Source of all values: a machine-learned model estimating the named method's output, not calculations or measurements. Some random noise has been added.

For the best-site segregation energy of aluminum occupying one Si site at the buried interface of IrGa (relaxed from COD 1523837)-covered silicon (110) (remark: an idealized interface), surrogate DFT-r2SCAN yields -2.40 eV.
We report the surrogate DFT-r2SCAN segregation energy for gallium on the Ge sublattice at the interface between nickel monosilicide and germanium (111) (remark: an idealized interface) as -0.12 eV.
Entry for a substitutional beryllium atom at the buried interface of Ru2Si (Co2Si type)-covered germanium (111) (remark: an idealized interface): surrogate DFT-r2SCAN segregation energy per atom (most stable interface position minus a position inside the semiconductor) = about -1.3 eV.
Turning to phosphorus occupying one Si site at the interface of Ti2Pd on silicon (110) (remark: an idealized interface), the surrogate DFT-r2SCAN bulk-to-interface transfer energy (dopant energy at the best interface site minus that in the semiconductor) amounts to about -1.5 eV.
The surrogate DFT-r2SCAN data give the energy of segregation (dopant at the optimal interface site minus dopant in the semiconductor) for an extra titanium atom between lattice sites at the silicon (100) face beneath a layer of a-Zr0.9Y0.1O1.95 (remark: an idealized interface; a learned potential made the glass) as about 0.2 eV.
Based on surrogate DFT-r2SCAN, the bulk-to-interface transfer energy (dopant energy at the best interface site minus that in the semiconductor) for an interface between Zr5Ge3 and silicon (110) containing interstitial carbon (remark: an idealized interface) is estimated at about -2.7 eV.
